Neural-network predictions for real and hypothetical materials (not calculations)

ML-r2SCAN+rVV10 with HSE06 band edges run on platinum silicide (101) on a Mg2NF(001) substrate (remark: this method failed a lab check) finished: barrier height Φ_Bn = 1.79 eV
ML-r2SCAN with HSE06 band edges run on tetragonal Bi2DyO4I (P4/mmm), Dy antisite on the Bi site (Dy_Bi), in the growth that favours it most (remark: further charges may be stable) finished: formation energy with the Fermi level at midgap = 0.35 eV
ML-r2SCAN+rVV10 run on amorphous (SiO2)0.679(Sc2O3)0.212(BaO)0.109 (remark: a learned potential made the glass) finished: mass density ρ_m = 3.14 g cm⁻³
an ML model of the study of a defect (r2SCAN, against HSE06's band edges) run on monoclinic Ni4Nb6Sr2O21 (Cm), S interstitial (S_i) (remark: further charges may be stable) finished: mid-gap defect formation energy in the most favourable chemical-potential limit = 1.14 eV
ML-r2SCAN+rVV10 run on K2ZnI2Br2 (Pc) finished: hole effective mass m_h* = 1.79 mₑ
ML-r2SCAN+rVV10 run on tetragonal Hf3Te (P42/n), (210) facet finished: γ_surf = 1.52 J m-2
ML-RPBE run on rhombohedral InAl3 (R-3m), (0001) facet finished: ΔE_CH3* (RPBE) = 1.09 eV
ML-r2SCAN+rVV10 run on amorphous Al89Co8Hf3 oxide (remark: a learned potential made the glass) finished: modulus of elasticity = 162 GPa
ML-HSE06 run on monoclinic PbCa3S4 (C2/m), (001) facet, from the bulk band edges finished: E_vac − E_VBM = 4.79 eV
ML-HSE06 on a learned potential's paths run on monoclinic Ru2BiLu2YO11 (P21/c), Lu vacancy (V_Lu) diffusion, ion charge: 3, path: the easiest finished: migration energy = 2.49 eV
ML-HSE06 run on orthorhombic Pu2O2Cl4F (Cmmm) finished: estimated band gap = 0.09 eV
ML-r²SCAN run on ScNb3O3 (I4132) finished: rigidity modulus = 92 GPa